{"formula": "Y3OTe3", "sg": "F-43m", "xc": "ML-r²SCAN+rVV10", "plasma frequency [eV]": 1.7}
{"formula": "InAlAs2 covered by amorphous Si0.7Zr0.3O1.45N0.36", "xc": "ML-r²SCAN with hybrid band edges", "remark": "a learned potential made the glass; this method failed a lab check", "electron barrier [eV]": 2.1}
{"formula": "amorphous Sr35As35Sc30 oxide", "xc": "ML-DFT-r2SCAN", "remark": "a learned potential made the glass", "predicted gap with tail states [eV]": 3.8}
{"formula": "CeCo2Ir2", "sg": "I4/mmm", "xc": "ML-DFT-r2SCAN", "shear modulus [GPa]": 46}